{"formula": "Al6 Mg2 O11 (100) surface", "sg": "C2/m", "xc": "ML-r2SCAN", "E_surf [J m⁻²]": 0.99}
{"formula": "TaTiSbO6", "sg": "P21/c", "xc": "ML-r2SCAN", "remark": "without LO-TO splitting", "maximum zone-center phonon frequency (no LO-TO splitting) [1/cm]": 892}
{"formula": "Cs6 Rh1 S9 V2", "sg": "P2/c", "xc": "ML-HSE06", "clamped-ion dielectric permittivity ε(∞)": 4.16}
{"formula": "Ag2 Pd1 (101) surface", "sg": "I4/mmm", "xc": "ML-r2SCAN", "E_vac − EF [eV]": 4.50}